Learned estimates of DFT results for possibly hypothetical materials (not calculations)

Task: estimate the ML-r2SCAN+rVV10 with HSE06 band edges result for the N(Te) defect in monoclinic Ba₅SnTe₆ [#12] (remark: further charges may be stable).
Answer: acceptor level (0/−1) above E_v 0.78 eV

Task: estimate the ML-r2SCAN result for the (10-10) surface plane of trigonal Mg₂SrO₃ [#164] (from the bulk band edges).
Answer: E_vac − E_VBM 4.70 eV

Task: estimate the ML-r2SCAN+rVV10 result for rhombohedral Na₃CuTa₄O₁₂ [#146].
Answer: predicted E_gap 1.15 eV

Q: What does ML-r2SCAN+rVV10 give for monolayer HfSe2 on Pt(100)?
A: The ideal work of separation (unrelaxed) is 1.46 J/m2.

Task: estimate the ML-r2SCAN result for the (110) surface plane of orthorhombic Zr₂N [#58].
Answer: surface energy γ 2.22 J/m2

Task: estimate the ML-r2SCAN+rVV10 result for amorphous 47.7Al₂O₃–38.5BaO–6.2B₂O₃–7.7SiO₂ (mol%) (remark: a learned potential made the glass).
Answer: mass density 3.64 g/cm^3

Q: What does ML-r2SCAN+rVV10 give for cubic Ca(111) grown on tetragonal InGaP₂(100) [zincblende (110)] (remark: this method failed a lab check)?
A: The interface separation energy is 1.95 J/m2.

Task: estimate the ML-r2SCAN and HSE06 result for tetragonal Au₃Tm₁₃O₂₄ [#113].
Answer: ε_inf 4.17

Task: estimate the ML-r2SCAN result for amorphous Si64Cu36 oxynitride with 27% N (remark: a learned potential made the glass).
Answer: predicted E_g (with band tails) 2.41 eV

Task: estimate the ML-r2SCAN+rVV10 with HSE06 band edges result for 1L HfSe₂ on a TiTe₂ electrode (remark: this method failed a lab check).
Answer: Schottky barrier height for electrons 0.31 eV

Q: What does ML-HSE06 give for orthorhombic LiAl₄Sb₄I [#25]?
A: The predicted E_gap is 1.73 eV.

Task: estimate the ML-r2SCAN result for hexagonal W₅B₄C₃ [#187].
Answer: resistivity ρ at 300 K 15.0 micro-ohm cm

Q: What does ML-r2SCAN give for SrGaGe2 [Pnma]?
A: The Drude plasma energy ħΩ_p is 3.13 eV.

Task: estimate the ML-DD-RSH-CAM result for interstitial Ca in Ca2PtRhO6 [C2/m] (remark: further charges may be stable).
Answer: donor level (+1/0) above E_v 1.85 eV

Task: estimate the ML-r2SCAN+rVV10 result for the (120) surface plane of orthorhombic YInO₃ (yttrium indate) [#62].
Answer: surface energy γ 1.63 J/m2

Q: What does ML-r2SCAN with HSE06 band edges give for a film of Ta₃B₄ on AlGaN₂(000-1) (remark: this method failed a lab check)?
A: The Schottky barrier height for electrons is 1.50 eV.

Q: What does ML-r2SCAN with HSE06 band edges give for a film of Pt₅Ga₃ on diamond(110) (remark: this method failed a lab check)?
A: The Schottky barrier height for electrons is 4.24 eV.

Task: estimate the ML-HSE06 result for the Nb(Hf) defect in orthorhombic Ca₂HfO₄ [#55] (remark: further charges may be stable).
Answer: donor level (+1/0) above E_v 3.65 eV

Q: What does ML-r2SCAN with HSE06 band edges give for the S(Sn) defect in olivine-type Ca₂SnS₄ (remark: further charges may be stable)?
A: The donor level (+1/0) above E_v is 1.21 eV.

Task: estimate the ML-r2SCAN+rVV10 result for cubic La₄MgAg₃ [#229].
Answer: formation enthalpy -0.18 eV per atom

Task: estimate the ML model of a dielectric-dependent hybrid + spin-orbit coupling result for BiScO3/La0.5Y0.5ScO3 on Ca0.5Pb0.5HfO3(001) (remark: this method failed a lab check).
Answer: valence-band offset (BiScO₃ minus La₀.₅Y₀.₅ScO₃) 0.84 eV

Q: What does ML-r2SCAN give for amorphous W73Co27 (remark: a learned potential made the glass)?
A: The formation energy per atom is 0.35 eV per atom.

Q: What does ML-r2SCAN+rVV10 with HSE06 band edges give for a film of hexagonal YSi₂(10-11) on tetragonal ZnGeP₂(110) (remark: this method failed a lab check)?
A: The Schottky barrier height for electrons is 1.08 eV.

Task: estimate the ML-r2SCAN result for Sc5TiAl6 [Immm].
Answer: Drude plasma energy ħΩ_p 2.74 eV